Here we consider MgH6SeO7, which has an ML-estimated heat of formation of -1.32 eV/atom.

Here we consider Ge2Au, which has an ML-estimated heat of formation of 0.07 eV/atom.

Here we consider BiSeCl [Pnma], which has an ML-estimated heat of formation of -0.70 eV/atom.

Here we consider CaIr, which has an ML-estimated heat of formation of -0.26 eV/atom.